Task: estimate the ML-r2SCAN with HSE06 band edges result for a vacant selenium site in Li3SrGaSe4 (space group Pca21) (remark: further charges may be stable).
Answer: charge-state transition level (0/-1) referenced to the VBM 2.98 eV